Tb2Mg3As4    ML-estimated high-frequency permittivity    10
The ML-estimated optical dielectric constant of K2CrF5 is usually quoted as 1.82.
The room-temperature ML-estimated optical dielectric constant of Co8Cl3O10 is 3.20.
In Cs1.94Na0.06Cr3O10 the ML-estimated optical dielectric constant is 2.74 at room temperature.